ML estimates for known or invented materials (not first-principles results).

WSe2(0001)/BaSe(100) junction
functional: ML-r2SCAN+rVV10 with HSE06 band edges
conduction offset (film less substrate): -1.30 eV

Ir6RuSm5 (Immm)
functional: ML-DFT-r2SCAN
mean interband ε2 from 800 to 2500 nm: 54.3

film of Ba3P4(010) on GeS(100)
functional: ML-r2SCAN+rVV10
interface dipole: -1.27 eV

SrZr4(AsO4)6 (R-3)
functional: ML-DFT-r2SCAN
electron mass (along c): 5.7 m_e